| Compound | Space group | Functional | Vibrational free energy (298 K) [meV/atom] |
|---|---|---|---|
| Rh2Au4O9 | P-3c1 | ML-r2SCAN | 32 |